Machine-learning estimates for materials that may not exist (not first-principles results):

Calculations on monolayer BiOCl on Ti(0001) with ML-r²SCAN+rVV10 with HSE06 band edges (remark: this method failed a lab check) yield an electron barrier height of 0.7 eV.
Calculations on Cu12Mo3O16(TeO4)5 (Pm) with ML-r2SCAN yield a CBM effective mass of 5 m0.
Calculations on LiZn2Al5Te10 (I-4) with ML-r²SCAN+rVV10 yield a modulus of elasticity in shear of 20 GPa.
Calculations on amorphous ZrO1.381N0.413 with ML-r²SCAN+rVV10 (remark: a learned potential made the glass) yield a density of 5.6 g/cm3.